Estimates for ideal, clean interfaces

According to ML-predicted r2SCAN+rVV10, δ-NbN (100) deposited on PtS (101) (remark: this method failed a lab check: work of separation) has a W_sep of 1.9 J m⁻².
At the ML-predicted r2SCAN+rVV10 level, Im-3m Mo(110) on C2/c LuNbO4(110) (remark: this method failed a lab check: work of separation) shows a W_sep of 1.4 J m⁻².
According to ML-predicted r2SCAN+rVV10, K (110) deposited on Te3SeO8 (001) (remark: this method failed a lab check: work of separation) has a W_sep of 0.9 J m⁻².
At the ML-predicted r2SCAN+rVV10 level, P42/mnm CrO2(100) on I4/mmm NbPd3(101) shows a W_sep of 3.6 J m⁻².
According to ML-predicted r2SCAN+rVV10, I4/mmm In(101) on Fm-3m KCl(100) (remark: this method failed a lab check: work of separation) has a W_sep of 0.2 J m⁻².
According to ML-predicted r2SCAN+rVV10, Te2SO7 (010) deposited on Cu2CdSnTe4 (001) has a W_sep of 0.2 J m⁻².
At the ML-predicted r2SCAN+rVV10 level, I4/mmm ZrAl3(101) on P4/mmm TiAlN2(001) [rock salt (100)] shows a W_sep of 2.1 J m⁻².
According to ML-predicted r2SCAN+rVV10, HgCdTe2 (100) [zincblende (110)] deposited on BeF2 (10-10) has a W_sep of 0.4 J m⁻².
According to ML-predicted r2SCAN+rVV10, R-3m RbErO2(0001) on F-43m CdS(110) has a W_sep of 0.3 J m⁻².
According to ML-predicted r2SCAN+rVV10, R-3m B(11-20) on P42/mnm TiO2(100) has a W_sep of 1.5 J m⁻².
At the ML-predicted r2SCAN+rVV10 level, Ni(001) on Ti-ended Ti2SC(0001) (211 MAX structure) (remark: this method has passed no lab check, and failed one on pairs that react) shows a W_sep of 5.1 J m⁻².
According to ML-predicted r2SCAN+rVV10, TbHg (111) deposited on FeAs2 (001) (remark: this method failed a lab check: work of separation) has a W_sep of 2.9 J m⁻².
According to ML-predicted r2SCAN+rVV10, NbSi2 (0001) deposited on Co2FeAl (100) has a W_sep of 4.5 J m⁻².
According to ML-predicted r2SCAN+rVV10, rhombohedral LaAlO3 (01-12) deposited on ZnGa2S4 (100) has a W_sep of 0.6 J m⁻².
At the ML-predicted r2SCAN+rVV10 level, Ta2B (001) deposited on Ba2ZrO4 (001) (remark: this method failed a lab check: work of separation) shows a W_sep of 1.2 J m⁻².
At the ML-predicted r2SCAN+rVV10 level, NdZn (100) deposited on TiN (100) shows a W_sep of 1.8 J m⁻².